| Compound | Symmetry | Method | Remark | Highest phonon wavenumber at q = 0 (without LO–TO splitting) [cm⁻¹] |
|---|---|---|---|---|
| TiAg<sub>3</sub>Cl<sub>6</sub> | P-31c, no. 163 | ML-r2SCAN+rVV10 | without LO-TO splitting | 313 |